ML estimates for known or invented materials (not first-principles results).

Within ML-r2SCAN+rVV10, amorphous Ti69La20Y11 oxide (remark: a learned potential made the glass) is found to have a tensile modulus of 111 GPa. NiNpZrS4 (space group Imma, No. 74) was studied in ML-DFT (r2SCAN), where its E_f equals -1.57 eV atom⁻¹. Within ML-hybrid DFT (HSE06), Li16Ge7O20(PO4) (space group P1) is found to have an E_f of -2.01 eV atom⁻¹. Within ML-DFT (r2SCAN), TaMoCN (space group Imm2, No. 44) is found to have an estimated band gap of 0.00 eV.